Estimates, from a fitted model

compound | ML-estimated band gap energy [eV]
N5Br4 | 2.84
RbNbPS6 | 2.13
Cs3Cr2AgTe12 | 0.32
GaSbS4 | 2.53
Bi2MnGe2S6O (#113) | 1.66
Sr6AlAs5 | 1.36
InAs0.96P0.04 (#216) | 0.42
Rb3Sm3Zn3GeS10 | 2.83
YCuSO | 2.99
NaGa0.05In4.95Se8 | 1.88
K3Cu2SnAs3 | 0.90
LaRh0.25Mn0.75O3 (Pnma) | 1.01
SrAg2SnSe4 | 1.23
S0.39Se0.61 | 2.07
Mg0.85Cd0.15S | 4.15
Fe0.0576ErSbNi0.9024 | 0.17
BiCoO1.2Se1.8 | 0.50
Cs(GeS2)2 | 2.99
Al0.81B0.19P | 2.28
In0.8Ga0.2N | 1.26
ReGeS | 0.85
Sr3SbP | 1.29
Ba3CuB2WO10 | 2.55
GeBiTe3 | 0.15